Machine-learning estimates (not first-principles results)

[ML-r2SCAN] trigonal GaGe2Mg2Y(11-20) surface (#156): work function = 4.04 eV